Formula & Symmetry & Theory & Remark & Result \\
\hline
RbK2Li9Nb12O24 & P-31m & ML-r²SCAN & - & formation energy -2.53 eV per atom \\
GaAs$_{1-x}$Sb$_{x}$ (x = 0.625)/In$_{0.0625}$Al$_{0.9375}$As$_{0.0625}$Sb$_{0.9375}$ heterojunction, pseudomorphic on AlAs$_{0.875}$Sb$_{0.125}$(001) & - & ML-HSE06 with spin–orbit coupling & this method failed a lab check & electron barrier from the first layer into the second -0.09 eV \\